Surrogate-model predictions

estimated r²SCAN+rVV10 run on Fm-3m Au(100) on Fd-3m LuIr2(111) finished: work of separation per unit area = 3.35 J/m²
estimated r²SCAN+rVV10 run on platinum monogermanide (101) on top of manganese antimonide (10-10) finished: work of separation per unit area = 1.69 J/m²
estimated r²SCAN+rVV10 run on R-3m Sb(01-15) on Cmcm CaPtO3(010) (remark: this method failed a lab check: work of separation) finished: work of separation per unit area = 2.18 J/m²
estimated r²SCAN+rVV10 run on I222 Ag2BaSnS4(001) on Pnnm RuSb2(010) finished: work of separation per unit area = 0.57 J/m²
estimated r²SCAN+rVV10 run on gold(I) bromide (001) on top of copper cadmium germanium selenide (001) finished: work of separation per unit area = 0.31 J/m²
estimated r²SCAN+rVV10 run on CoAl(110) on HfSi2(111) (C49 structure) (remark: this method has passed no lab check, and failed one on pairs that react) finished: interface separation energy = 3.18 J/m²
estimated r²SCAN+rVV10 run on P-3m1 MgBe2N2(0001) on F-43m ZnSe(111)B finished: work of separation per unit area = 0.6 J/m²
estimated r²SCAN+rVV10 run on yttrium monosilicide (010) on top of β-Co(100) finished: work of separation per unit area = 2.34 J/m²
estimated r²SCAN+rVV10 run on YbHg(110) on top of calcium chloride (110) (remark: this method failed a lab check: work of separation) finished: work of separation per unit area = 0.56 J/m²
estimated r²SCAN+rVV10 run on LaRu2(110) on top of potassium(110) finished: work of separation per unit area = 0.87 J/m²
estimated r²SCAN+rVV10 run on niobium disilicide (10-10) on top of tantalum disilicide (10-10) finished: work of separation per unit area = 4.62 J/m²
estimated r²SCAN+rVV10 run on TmMg(110) on top of neodymium antimonide (100) finished: work of separation per unit area = 1.49 J/m²
estimated r²SCAN+rVV10 run on NbAu2(11-20) on top of LaMg(110) finished: work of separation per unit area = 3.12 J/m²
estimated r²SCAN+rVV10 run on TaRu(110) on top of praseodymium oxyiodide (001) (remark: this method failed a lab check: work of separation) finished: work of separation per unit area = 0.44 J/m²
estimated r²SCAN+rVV10 run on I-42m Cu2ZnGeS4(110) on R-3m SrZrN2(10-14) finished: work of separation per unit area = 1.05 J/m²
estimated r²SCAN+rVV10 run on platinum(100) on top of titanium dioxide (112) [I4_1/amd] (remark: this method failed a lab check: work of separation) finished: work of separation per unit area = 1.16 J/m²
estimated r²SCAN+rVV10 run on SnF3(100) on top of ScNiSb(100) finished: work of separation per unit area = 0.91 J/m²
estimated r²SCAN+rVV10 run on P42/mnm TiO2(100) on Pnnm FeSe2(010) finished: work of separation per unit area = 0.89 J/m²
estimated r²SCAN+rVV10 run on P-3m1 Li2CeN2(0001) on P63mc GaN(0001)B finished: work of separation per unit area = 2.43 J/m²
estimated r²SCAN+rVV10 run on Pd3S(111) on top of zirconium disilicide (001) finished: work of separation per unit area = 3.69 J/m²
estimated r²SCAN+rVV10 run on yttrium dodecaboride (100) on top of MgAg(100) finished: work of separation per unit area = 2.53 J/m²
estimated r²SCAN+rVV10 run on Im-3m V(100) on I4/mmm OsAl2(001) (remark: this method failed a lab check: work of separation) finished: work of separation per unit area = 3.18 J/m²
estimated r²SCAN+rVV10 run on Ge2As2Te5(0001) on top of Ag5SbS4(110) finished: work of separation per unit area = 0.3 J/m²
estimated r²SCAN+rVV10 run on Ti3Ge(110) on top of gold(111) finished: work of separation per unit area = 3.12 J/m²